{"compound": "TiMgRhPt", "space_group": "F-43m, No. 216", "method": "ML-DFT-r2SCAN", "plasma frequency ωp [eV]": 5.1}
{"compound": "Ca8RhGe5", "space_group": "I-4", "method": "ML-DFT-r2SCAN", "plasma frequency ωp [eV]": 1.7}
{"compound": "Sc6ON2", "space_group": "C2/m", "method": "ML-DFT-r2SCAN", "plasma frequency ωp [eV]": 2.7}
{"compound": "Ru3Mn", "space_group": "Cm, No. 8", "method": "ML-DFT-r2SCAN", "plasma frequency ωp [eV]": 3.7}
{"compound": "La6TiS5", "space_group": "C2/m, No. 12", "method": "ML-DFT-r2SCAN", "plasma frequency ωp [eV]": 2.2}
{"compound": "TaSi2N4", "space_group": "P-6m2, No. 187", "method": "ML-r²SCAN+rVV10", "plasma frequency ωp [eV]": 2.6}
{"compound": "SrMg3Ag9", "space_group": "Amm2, No. 38", "method": "ML-DFT-r2SCAN", "plasma frequency ωp [eV]": 5.4}
{"compound": "Cs2TaTe3O12", "space_group": "R-3m, No. 166", "method": "ML-DFT-r2SCAN", "plasma frequency ωp [eV]": 2.0}
{"compound": "SrMg2Zn3InRu2", "space_group": "P6/mmm, No. 191", "method": "ML-DFT-r2SCAN", "plasma frequency ωp [eV]": 3.8}
{"compound": "Fe8Zn3Sn", "space_group": "P1, No. 1", "method": "ML-DFT-r2SCAN", "plasma frequency ωp [eV]": 4.2}
{"compound": "ScIn5Ga4", "space_group": "C2/m, No. 12", "method": "ML-DFT-r2SCAN", "plasma frequency ωp [eV]": 5.4}
{"compound": "CoUTe3", "space_group": "Pnma, No. 62", "method": "ML-DFT-r2SCAN", "plasma frequency ωp [eV]": 1.4}
{"compound": "HfNiGa", "space_group": "Amm2, No. 38", "method": "ML-DFT-r2SCAN", "plasma frequency ωp [eV]": 2.7}
{"compound": "MgSiPd2", "space_group": "P4/mmm", "method": "ML-DFT-r2SCAN", "plasma frequency ωp [eV]": 6.9}
{"compound": "CaRh2P2", "space_group": "I4/mmm, No. 139", "method": "ML-DFT-r2SCAN", "plasma frequency ωp [eV]": 3.7}
{"compound": "Sc5Ag4Ga", "space_group": "P4/mmm", "method": "ML-DFT-r2SCAN", "plasma frequency ωp [eV]": 4.2}